Estimates, from a fitted model

Columns: ML-estimated linear thermal expansion coefficient [10⁻⁶/K]; ML-estimated energy of formation [eV/atom]
CrI2O8 = 25.8, -0.66
Al1.66Ga0.34O3 = 6.5, -3.28
Zn2FeH6 = 22.4, -0.03
FePd2 (space group Pnma) = 14.4, -0.16
YGaGe = 14.6, -0.71
Ti0.3Fe1.7O3 = 9.4, -1.99
Mn2Bi0.13Sb0.87 = 26.7, -0.10
Al2InC = 12.1, -0.09
hexagonal HfNbAlC (space group P63/mmc) = 7.4, -0.70
manganese(III) orthophosphate = 9.4, -2.34
MnCrTeRh = 13.9, -0.32
Ru2O5 = 7.0, -0.98
Ba3Al5P7 = 9.3, -1.06
Li0.28Mg0.72 = 33.6, -0.06
MgP2Se6 = 14.8, -0.45
BaZrBr6 = 25.3, -2.02